Estimates, from a fitted model

# ML-estimated total thermal conductivity [W/(m K)]; ML-estimated bulk modulus B [GPa]; ML-estimated formation enthalpy [eV/atom]; ML-estimated Young's modulus [GPa]; ML-estimated Debye temperature [K]
Sm3SbS7: 0.78 61 -1.71 78 275
RbYZnTe3 (rubidium yttrium zinc telluride): 0.96 22 -1.24 33.8 163
Y0.5Ho0.5PdSb (yttrium holmium palladium antimonide): 1.94 100 -1.21 117 276
ZnSnP0.38As1.62: 2.59 64 -0.26 85 289
Rb4(As2S6)3: 1.29 14 -0.48 21.4 186
Fe2Se2S: 3.24 40 -0.42 59 259
CeSbS2O: 0.91 68 -1.90 75 256
Ag3GeP7: 1.56 69 -0.09 95 321
Ho3VO7 (holmium vanadium oxide): 1.38 140 -3.52 181 419
BaMgSiO4 (barium magnesium orthosilicate): 2.15 80 -3.34 109 429
Rb3AgSe2 (rubidium silver selenide): 0.92 17 -1.07 17.6 130
Na3V2Se4: 1.69 38 -1.10 53 234
BaAl2SiTe6: 0.63 25 -0.79 34.9 172
BaH4SO6: 1.08 34 -1.75 32.9 292
In2Na2S3N12: 2.18 30 0.13 39.4 291
SnCd4Sc6Se12S3: 1.75 65 -1.40 59 228
TlInSb2 (thallium indium antimonide): 1.72 43 -0.09 47.1 168
Li0.95Ag0.05InSe2 (lithium silver indium selenide): 3.22 36 -0.95 39.2 218
Mg2Ge0.09Si0.91: 4.82 55 -0.24 107 567
cubic Zr3Cu3P4 (zirconium copper phosphide) (I-43d, cubic): 9.9 140 -0.96 196 424
EuCa2Sb2: 2.62 36 -1.25 59 224
Mn2RhBr7 (manganese rhodium bromide): 1.26 18 -0.91 24.8 149
Bi9In2Li3Te12Se6: 0.51 36 -0.40 44.8 166
Sc0.01Al0.99N (scandium aluminum nitride): 73 210 -1.64 309 949